crystal & space group & case & method & remark & result \\
\hline
melt-quenched amorphous Zr$_{0.41}$Zn$_{0.41}$Hf$_{0.18}$O$_{x}$ & - & - & ML-r2SCAN+rVV10 & a learned potential made the glass & modulus of elasticity 122 GPa \\
Cs$_{3}$Na$_{2}$Sr$_{3}$Nb$_{4}$Pd$_{4}$O$_{24}$ & P-43m, #215 & - & ML-DFT-r2SCAN & - & G 87 GPa \\
VN (100)/monolayer GaTe & - & - & ML-r2SCAN+rVV10 & - & work of adhesion W$_{adh}$ for rigid separation 0.4 J/m² \\
yttrium orthovanadate & Cmcm, #63 & - & ML-DFT-r2SCAN & without LO-TO splitting & highest Γ-point phonon frequency 941 cm^-1 \\
MoGa$_{2}$ & P6$_{3}$/mmc, #194 & - & ML-DFT-r2SCAN & - & average linear thermal expansion coefficient at room temperature 9 ppm/K \\
Ba$_{6}$Sr$_{11}$Ga$_{6}$Si$_{6}$O$_{38}$ & P-1, #2 & nickel atom occupying a gallium lattice site (NiGa), in the growth regime where the defect forms most readily & ML-r2SCAN with HSE06 band edges & further charges may be stable & formation energy ΔE$_{f}$ with the Fermi level at the center of the bandgap 0.0 eV \\
CaCu$_{2}$Al$_{2}$ & P4/nmm, #129 & - & ML-DFT-r2SCAN & - & compression modulus 77 GPa \\
face-centered cubic platinum & - & single calcium impurity atom & ML-DFT-r2SCAN & - & impurity solution energy relative to its pure element -2.3 eV \\